Formula	Symmetry	Method	Result
monoclinic RhTiSi2O6	P21/c, monoclinic	ML-HSE06	estimated band gap 1.97 eV
monoclinic Ag2ZnSiSe4 (010)	Pc, monoclinic	ML-r2SCAN+rVV10	surface energy 0.35 J/m2
monoclinic Na4Rb5(BO3)3	C2/c, monoclinic	ML-r²SCAN	bulk modulus 41.5 GPa
monoclinic Sc2Se2S	C2/m, monoclinic	ML-r²SCAN	mean linear thermal expansion at 300 K 12.1 ppm/K